{"compound": "a-S₀.₈₉Ge₀.₁₁", "method": "ML-r2SCAN+D3", "remark": "a learned potential made the glass", "predicted gap without tail states [eV]": 2.49}
{"compound": "a-As₀.₃₇Se₀.₃₃Si₀.₁₇Te₀.₁₃", "method": "ML-r2SCAN+D3", "remark": "a learned potential made the glass", "predicted gap without tail states [eV]": 1.60}
{"compound": "a-S₀.₇₅Sb₀.₁₇Ge₀.₀₈", "method": "ML-r2SCAN+D3", "remark": "a learned potential made the glass", "predicted gap without tail states [eV]": 1.78}
{"compound": "amorphous scandium silicon oxynitride (Si/(Sc+Si) = 0.4, N/(N+O) = 0.12)", "method": "ML-r2SCAN", "remark": "a learned potential made the glass", "predicted gap with tail states [eV]": 3.54}
{"compound": "amorphous silicon aluminum oxynitride (Al/(Si+Al) = 0.22, N/(N+O) = 0.1)", "method": "ML-HSE06", "remark": "a learned potential made the glass", "predicted gap with tail states [eV]": 5.27}
{"compound": "a-Sc₀.₇₄Ti₀.₁₄Al₀.₁₂O₁.₅₇", "method": "ML-r2SCAN", "remark": "a learned potential made the glass", "predicted gap with tail states [eV]": 3.44}
{"compound": "amorphous Si32As29Te39", "method": "ML-r2SCAN+D3", "remark": "a learned potential made the glass", "predicted gap without tail states [eV]": 1.31}
{"compound": "a-Ta₀.₆₃Y₀.₂₇Si₀.₁O₂.₁₈", "method": "ML-r2SCAN", "remark": "a learned potential made the glass", "predicted gap with tail states [eV]": 3.82}
{"compound": "amorphous scandium gallium aluminum oxynitride (Ga/(Sc+Ga+Al) = 0.25, Al/(Sc+Ga+Al) = 0.06, N/(N+O) = 0.08)", "method": "ML-HSE06", "remark": "a learned potential made the glass", "predicted gap with tail states [eV]": 4.28}
{"compound": "a-S₀.₅₆Si₀.₃₁As₀.₁₃", "method": "ML-HSE06", "remark": "a learned potential made the glass", "predicted gap without tail states [eV]": 3.22}
{"compound": "a-S₀.₆₇Ge₀.₁₈As₀.₁₅", "method": "ML-HSE06", "remark": "a learned potential made the glass", "predicted gap without tail states [eV]": 3.06}
{"compound": "a-Se₀.₄Sb₀.₂₂S₀.₁₅Ga₀.₁₄Te₀.₀₉", "method": "ML-r2SCAN+D3", "remark": "a learned potential made the glass", "predicted gap without tail states [eV]": 1.48}
{"compound": "amorphous Ge17Si17Se66", "method": "ML-HSE06", "remark": "a learned potential made the glass", "predicted gap without tail states [eV]": 2.48}
{"compound": "a-Te₀.₅Sb₀.₁₈Ga₀.₁₃Se₀.₁Ge₀.₀₉", "method": "ML-r2SCAN+D3", "remark": "a learned potential made the glass", "predicted gap without tail states [eV]": 1.13}
{"compound": "amorphous Ge16Si15As15Te40Se14", "method": "ML-HSE06", "remark": "a learned potential made the glass", "predicted gap without tail states [eV]": 1.61}
{"compound": "amorphous aluminum tantalum silicon oxynitride (Ta/(Al+Ta+Si) = 0.27, Si/(Al+Ta+Si) = 0.2, N/(N+O) = 0.17)", "method": "ML-HSE06", "remark": "a learned potential made the glass", "predicted gap with tail states [eV]": 4.00}
{"compound": "a-Sr₀.₅₂Ga₀.₄₈O₁.₂₄", "method": "ML-HSE06", "remark": "a learned potential made the glass", "predicted gap with tail states [eV]": 4.26}
{"compound": "a-Al₀.₆La₀.₂₈Si₀.₀₇Ta₀.₀₅O₁.₅₈", "method": "ML-r2SCAN", "remark": "a learned potential made the glass", "predicted gap with tail states [eV]": 4.22}
{"compound": "a-Si₀.₅₄Sr₀.₂₆Al₀.₁₁Ti₀.₀₉O₁.₆₉", "method": "ML-HSE06", "remark": "a learned potential made the glass", "predicted gap with tail states [eV]": 4.76}
{"compound": "amorphous silicon scandium oxynitride (Sc/(Si+Sc) = 0.09, N/(N+O) = 0.23)", "method": "ML-HSE06", "remark": "a learned potential made the glass", "predicted gap with tail states [eV]": 4.53}
{"compound": "a-Si₀.₆₈Al₀.₂₆La₀.₀₆O₁.₈₄", "method": "ML-r2SCAN", "remark": "a learned potential made the glass", "predicted gap with tail states [eV]": 4.42}
{"compound": "amorphous silicon tantalum lanthanum oxynitride (Ta/(Si+Ta+La) = 0.05, La/(Si+Ta+La) = 0.04, N/(N+O) = 0.22)", "method": "ML-HSE06", "remark": "a learned potential made the glass", "predicted gap with tail states [eV]": 4.09}
{"compound": "amorphous silicon magnesium yttrium titanium oxynitride (Mg/(Si+Mg+Y+Ti) = 0.32, Y/(Si+Mg+Y+Ti) = 0.24, Ti/(Si+Mg+Y+Ti) = 0.05, N/(N+O) = 0.36)", "method": "ML-r2SCAN", "remark": "a learned potential made the glass", "predicted gap with tail states [eV]": 2.71}
{"compound": "a-Te₀.₂₇Se₀.₂₆Al₀.₂₄As₀.₂₃", "method": "ML-r2SCAN+D3", "remark": "a learned potential made the glass", "predicted gap without tail states [eV]": 1.52}
{"compound": "amorphous Al72Sb17Y11 oxide", "method": "ML-r2SCAN", "remark": "a learned potential made the glass", "predicted gap with tail states [eV]": 3.54}
{"compound": "a-Ge₀.₈₇Sr₀.₁₃O₁.₈₇", "method": "ML-r2SCAN", "remark": "a learned potential made the glass", "predicted gap with tail states [eV]": 3.47}
{"compound": "amorphous Si50La28Al22 oxynitride with 10% N", "method": "ML-r2SCAN", "remark": "a learned potential made the glass", "predicted gap with tail states [eV]": 3.74}
{"compound": "a-Ge₀.₄₇Te₀.₃₆Sb₀.₁Ga₀.₀₇", "method": "ML-HSE06", "remark": "a learned potential made the glass", "predicted gap without tail states [eV]": 1.32}
{"compound": "a-Si₀.₇₉Ta₀.₂₁O₂.₁", "method": "ML-r2SCAN", "remark": "a learned potential made the glass", "predicted gap with tail states [eV]": 4.32}
{"compound": "a-Si₀.₇₉Sr₀.₂₁O₁.₇₉", "method": "ML-r2SCAN", "remark": "a learned potential made the glass", "predicted gap with tail states [eV]": 4.34}
{"compound": "a-S₀.₆₄Ga₀.₂₄Ge₀.₁₂", "method": "ML-r2SCAN+D3", "remark": "a learned potential made the glass", "predicted gap without tail states [eV]": 2.24}
{"compound": "amorphous Si7S64Se29", "method": "ML-HSE06", "remark": "a learned potential made the glass", "predicted gap without tail states [eV]": 2.93}